Estimates for ideal, clean interfaces

## Pd (001) coating on TiSi2 (111) (C54 structure)
estimated r2SCAN+rVV10 results
remark: this method has passed no lab check, and failed one on pairs that react
W_sep: 4.3 J/m2

## tetragonal Mo2N (101) on a hexagonal La (0001) substrate
estimated r2SCAN+rVV10 results
W_sep: 3.4 J/m2

## Pnma Fe3C(010) on Pmc21 AlInN2(110) [wurtzite (10-10)]
estimated r2SCAN+rVV10 results
remark: this method failed a lab check: work of separation
W_sep: 2.5 J/m2

## tetragonal Pa (110) on a tetragonal TaMoN (001) substrate
estimated r2SCAN+rVV10 results
W_sep: 3 J/m2

## CuAu (101) coating on AlN (10−10) (wurtzite structure)
estimated r2SCAN+rVV10 results
remark: this method failed its lab check
W_sep: 1.9 J/m2

## hexagonal TiB2 (0001) on a hexagonal TaGe2 (10-11) substrate
estimated r2SCAN+rVV10 results
W_sep: 4.3 J/m2

## tetragonal Zr2Ni (211) on a cubic Ta (110) substrate
estimated r2SCAN+rVV10 results
W_sep: 4.2 J/m2

## rhombohedral Sb (01-15) on a cubic Cu (111) substrate
estimated r2SCAN+rVV10 results
W_sep: 1.5 J/m2

## cubic Co (100) on a trigonal Zr5Te6 (10-10) substrate
estimated r2SCAN+rVV10 results
W_sep: 2.5 J/m2

## Pt(001) on NbC(001) (rock salt structure)
estimated r2SCAN+rVV10 results
remark: this method has passed no lab check, and failed one on pairs that react
W_sep: 3.5 J/m2

## orthorhombic Rh2S3 (100) on a cubic ZnTe (100) substrate
estimated r2SCAN+rVV10 results
W_sep: 1.1 J/m2

## TiSi2 (001) [Fddd] on a tetragonal ZnGeAs2 (110) substrate
estimated r2SCAN+rVV10 results
remark: this method failed a lab check: work of separation
W_sep: 1.5 J/m2

## monoclinic Sr2B2O5 (001) on a cubic GaP (110) substrate
estimated r2SCAN+rVV10 results
W_sep: 1.1 J/m2

## cubic SrTiO3 (110) on an orthorhombic PtO2 (010) substrate
estimated r2SCAN+rVV10 results
W_sep: 2.1 J/m2

## P6/mmm YCo5(10-10) on Pm-3m Pd3Sn(111)
estimated r2SCAN+rVV10 results
W_sep: 3 J/m2

## cubic V3Ge (100) on a tetragonal Cu2ZnSnS4 (001) substrate
estimated r2SCAN+rVV10 results
remark: this method failed a lab check: work of separation
W_sep: 3 J/m2